Surrogate-model predictions

Compound, Functional, Remark, Result
Ru(0001) bonded to C49-structured HfSi2(101), estimated r2SCAN+rVV10, "this method has passed no lab check, and failed one on pairs that react", interfacial cleavage energy 4.3 J m-2
Pnma Ni2Ge(001) on Pm-3m SrTiO3(100), estimated r2SCAN+rVV10, this method failed a lab check: work of separation, work of separation (WoS) 1.8 J m-2
cubic Nb3Ge(100) on top of tetragonal Ba3TiS5(001), estimated r2SCAN+rVV10, this method failed a lab check: work of separation, work of separation (WoS) 1.2 J m-2
P6/mmm TaB2(10-12) on F-43m ZnTe(110), estimated r2SCAN+rVV10, this method failed a lab check: work of separation, work of separation (WoS) 1.5 J m-2
hexagonal AlB2(10-12) on top of trigonal Ta2C(10-10), estimated r2SCAN+rVV10, -, work of separation (WoS) 4.7 J m-2
Cmcm YGe(010) on Pm-3m BaSnO3(100), estimated r2SCAN+rVV10, this method failed a lab check: work of separation, work of separation (WoS) 3.1 J m-2
hexagonal Ru(0001) on top of D8m W5Si3(101), estimated r2SCAN+rVV10, -, work of separation (WoS) 5.4 J m-2
Fm-3m Ni(110) on I41/a CaMoO4(112), estimated r2SCAN+rVV10, this method failed a lab check: work of separation, work of separation (WoS) 1.3 J m-2
Ca(001) bonded to V-terminated cubic perovskite-structured SrVO3(001), estimated r2SCAN+rVV10, "this method has passed no lab check, and failed one on pairs that react", interfacial cleavage energy 2.4 J m-2
face-centered cubic Rh(110) on top of hexagonal Ru(10-10), estimated r2SCAN+rVV10, -, work of separation (WoS) 4.8 J m-2
Fm-3m Pd(110) on Pnma PtGe(001), estimated r2SCAN+rVV10, -, work of separation (WoS) 3.8 J m-2
B32 LiGa(100) on top of orthorhombic In4Te3(010), estimated r2SCAN+rVV10, this method failed a lab check: work of separation, work of separation (WoS) 0.6 J m-2
orthorhombic Ni2Si(100) on top of trigonal SiTe2(10-10), estimated r2SCAN+rVV10, -, work of separation (WoS) 2.7 J m-2
face-centered cubic Al(111) on top of hexagonal TiSe(10-10), estimated r2SCAN+rVV10, -, work of separation (WoS) 0.9 J m-2
hexagonal Co(0001) on top of tetragonal SrTiN2(001), estimated r2SCAN+rVV10, this method failed a lab check: work of separation, work of separation (WoS) 1.1 J m-2
Im-3m V(111) on Fm-3m VN(100), estimated r2SCAN+rVV10, -, work of separation (WoS) 3.8 J m-2
Rh(001) bonded to C-terminated antiperovskite-structured Ti3AlC(111), estimated r2SCAN+rVV10, "this method has passed no lab check, and failed one on pairs that react", interfacial cleavage energy 5.7 J m-2
P21/c MoO2(010) on R-3m Al4C3(0001), estimated r2SCAN+rVV10, this method failed a lab check: work of separation, work of separation (WoS) 1.2 J m-2
CsCl-type HoRh(110) on top of tetragonal PdS(110), estimated r2SCAN+rVV10, this method failed a lab check: work of separation, work of separation (WoS) 3 J m-2
cubic Nb3Al2C(100) on top of polar orthorhombic ZrO2(100), estimated r2SCAN+rVV10, this method failed a lab check: work of separation, work of separation (WoS) 2.2 J m-2
monoclinic As2Te3(001) on top of ε-ZnO2H2(010), estimated r2SCAN+rVV10, -, work of separation (WoS) 0.4 J m-2
hexagonal YSi2(10-11) on top of monoclinic Ir4Si5(001), estimated r2SCAN+rVV10, -, work of separation (WoS) 2.4 J m-2
Fm-3m Co(110) on Fm-3m SrF2(110), estimated r2SCAN+rVV10, this method failed a lab check: work of separation, work of separation (WoS) 0.5 J m-2
orthorhombic Sr2Ta2O7(010) on top of cubic ScPdSb(110), estimated r2SCAN+rVV10, -, work of separation (WoS) 0.9 J m-2
Fm-3m K2Te(110) on Pa-3 MgTe2(110), estimated r2SCAN+rVV10, -, work of separation (WoS) 0.4 J m-2
face-centered cubic Rh(110) on top of tetragonal NbTe4(100), estimated r2SCAN+rVV10, -, work of separation (WoS) 2.4 J m-2
orthorhombic CaAg(001) on top of cubic Si(110), estimated r2SCAN+rVV10, this method failed a lab check: work of separation, work of separation (WoS) 2.3 J m-2
tetragonal MoO2(001) on top of cubic HfRu(100), estimated r2SCAN+rVV10, -, work of separation (WoS) 4.4 J m-2
monoclinic TiO(20-1) on top of rhombohedral Ni3S2(10-11), estimated r2SCAN+rVV10, -, work of separation (WoS) 2.2 J m-2
cubic SrHg(111) on top of rhombohedral KPrTe2(0001), estimated r2SCAN+rVV10, this method failed a lab check: work of separation, work of separation (WoS) 0.6 J m-2